## Si0.5B0.46Al0.04O0.51N0.83 glass
ML-r²SCAN results
remark: a learned potential made the glass
εs: 5.9